# A fitted model's guesses for possibly hypothetical materials (not calculations)

[ML-DFT-HSE06] CuPSeS [Cc, monoclinic], Se monovacancy (remark: further charges may be stable): (0/-) acceptor level above the valence band = 1.06 eV
[ML-DFT-HSE06] AgZn2InS4 [I-42m, tetragonal], S monovacancy (remark: further charges may be stable): (0/-) acceptor level above the valence band = 2.23 eV
[ML-r2SCAN+rVV10 with HSE06 band edges] Bi3InSn2Se8 [C2/m, monoclinic], Mn at the In position (remark: further charges may be stable): (0/-) acceptor level above the valence band = 0.19 eV
[ML-DFT-HSE06] SrAl2Sb2O7 [R32, rhombohedral], S at the Sb position (remark: further charges may be stable): (0/-) acceptor level above the valence band = 3.50 eV